Crystal & Symmetry & Method & Surface energy [J m⁻²] \\
\hline
tetragonal Ir4RhY2Ge3(114) surface & P-4m2, tetragonal & ML-r2SCAN+rVV10 & 1.85 \\